Estimates, from a fitted model

Columns: ML-estimated E_g [eV]; ML-estimated bulk modulus B [GPa]; ML-estimated static dielectric constant; ML-estimated high-frequency permittivity; ML-estimated fusion temperature [K]
Cs2GeTe3: 1.4, 11.6, 7.8, 5.0, 847
Cs5Ti6AgCl27: 2.2, 13.0, 8.5, 3.4, 636
RbTm4SbS2O14: 4.5, 84, 11.1, 3.2, 1495
Zn2Ag2O3 (No. 141): 2.1, 114, 9.9, 5.3, 1282
CsCdCO3F: 5.0, 58, 11.5, 2.6, 1144
Bi1.69Sb0.31YO4Cl (No. 123): 2.3, 76, 23.5, 5.2, 1403
Sr2Ni0.95Mg0.05WO6: 3.2, 154, 17.1, 4.3, 2190
Ba2ZnS5: 2.8, 42.4, 10.8, 4.9, 1296
bismuth selenochloride (BiSeCl): 1.5, 30.0, 37.4, 9, 804
Ge0.1Pb0.97Se0.9S0.03: 0.30, 47.4, 217, 21, 1110
CaCu2Se2 (No. 62): 2.0, 66, 13.0, 7.5, 1442
MoF1.9Cl3.1: 1.8, 11.8, 5.3, 3.5, 430
Cu3NbS3Se: 2.4, 43.8, 6.4, 5.9, 1369
K2C3O6.9S0.1 (P21/m): 5.7, 23.4, 5.4, 2.3, 658
ZrTe1.02O0.98: 1.2, 44.3, 23.1, 9, 1768
Rb4Zr3Ag8S12: 2.3, 28.6, 9.3, 4.9, 1081